Output of a DFT surrogate for materials that may not exist:

1. Ce4In5Bi3As3(1 1 0) slab in No. 220: ML-r2SCAN+rVV10 work function Φ 3.9 eV
2. Si3Ge covered by amorphous Si0.4Hf0.6O2: ML-r2SCAN with hybrid band edges (remark: a learned potential made the glass; this method failed a lab check) CBM of the insulator relative to the semiconductor 2.2 eV
3. Ni16Ag11SbSe2 in No. 2: ML-DFT-r2SCAN bulk modulus B_0 130 GPa
4. amorphous As37Sb5Se11S47: ML-r2SCAN+rVV10 (remark: a learned potential made the glass) formation energy E_f -0.1 eV atom⁻¹